According to ML-r²SCAN, LaY2W2N7 (Cmc21, No. 36) has a mean electron effective mass of 0.9 m_e.

At the ML-r²SCAN+rVV10 level, C15H14N2OSe2 (P-1) shows a mean electron effective mass of 5 m_e.

At the ML-r²SCAN+rVV10 level, CrAu3(NH3)6(CN)6·2H2O (P-1, No. 2) shows a mean electron effective mass of 2.6 m_e.

According to ML-r²SCAN, AgV2F11 (I4/mcm, No. 140) has a mean electron effective mass of 13 m_e.

At the ML-r²SCAN level, CaMgZnHgO4 (Aem2, No. 39) shows a mean electron effective mass of 0.4 m_e.

According to ML-r²SCAN, Ag2BiAsS4 (Imma, No. 74) has a mean electron effective mass of 0.25 m_e.

According to ML-r²SCAN+U, SrMn2O3 (Immm) has a mean electron effective mass of 0.4 m_e.

At the ML-r²SCAN+U level, Li4IIrO6 (C2, No. 5) shows a mean electron effective mass of 1.1 m_e.

At the ML-r²SCAN+rVV10 level, ordered MgSe0.5S0.5 (R3m, No. 160) shows a mean electron effective mass of 0.26 m_e.

According to ML-r²SCAN+rVV10, Rb2CaThSe4 (P2/m, No. 10) has a mean electron effective mass of 0.7 m_e.

At the ML-r²SCAN+rVV10 level, CsKTe (Pnma, No. 62) shows a mean electron effective mass of 0.3 m_e.

At the ML-r²SCAN level, Ca2P2O7·H2O (P21/c, No. 14) shows a mean electron effective mass of 0.5 m_e.

According to ML-r²SCAN+U, NaCrV4O12 (P-1, No. 2) has a mean electron effective mass of 5 m_e.

At the ML-r²SCAN level, CsScF4 (C2/c, No. 15) shows a mean electron effective mass of 5 m_e.

According to ML-r²SCAN+rVV10, ordered RbNpI2Br1.5Cl1.5 (I41/amd, No. 141) has a mean electron effective mass of 18 m_e.

According to ML-r²SCAN, Al5P3S3 (Pmm2) has a mean electron effective mass of 0.4 m_e.

At the ML-r²SCAN level, Li2SrTa2O7 (I4/mmm, No. 139) shows a mean electron effective mass of 0.5 m_e.

At the ML-r²SCAN+rVV10 level, K4NaScCdGeCl12 (Pmmm, No. 47) shows a mean electron effective mass of 2.5 m_e.

At the ML-r²SCAN+rVV10 level, Se14H12Cl2OMo (P1) shows a mean electron effective mass of 5 m_e.

According to ML-r²SCAN, Li2RuNbO6 (R3) has a mean electron effective mass of 1.5 m_e.

At the ML-r²SCAN level, Li2UAcF8 (P-1, No. 2) shows a mean electron effective mass of 1.0 m_e.

At the ML-r²SCAN+rVV10 level, Zn2SnPbF8 (Cmc21) shows a mean electron effective mass of 1.1 m_e.

At the ML-r²SCAN+rVV10 level, ordered Sr4Sb2Se0.5S0.5 (R32, No. 155) shows a mean electron effective mass of 0.4 m_e.

According to ML-r²SCAN, CaHgNbO4F (C2/c, No. 15) has a mean electron effective mass of 0.9 m_e.

According to ML-r²SCAN+rVV10, Sr3Al8Ga4Se21 (Pmn21) has a mean electron effective mass of 0.4 m_e.

At the ML-r²SCAN+rVV10 level, Rb8CaPa4Si3Se16 (P2/m, No. 10) shows a mean electron effective mass of 9 m_e.

At the ML-r²SCAN level, RbNa2BN2 (P312, No. 149) shows a mean electron effective mass of 0.4 m_e.

At the ML-r²SCAN+rVV10 level, Al16B15H13NO28 (P1, No. 1) shows a mean electron effective mass of 2.7 m_e.

At the ML-r²SCAN+rVV10 level, Cs5AgBi2 (R-3m) shows a mean electron effective mass of 0.21 m_e.

According to ML-r²SCAN+rVV10, PbY2Br2 (R-3m, No. 166) has a mean electron effective mass of 0.4 m_e.

At the ML-r²SCAN level, brown phase BaNd2CuO5 shows a mean electron effective mass of 11 m_e.

At the ML-r²SCAN level, Ag2HfF6 (P42/mnm, No. 136) shows a mean electron effective mass of 0.6 m_e.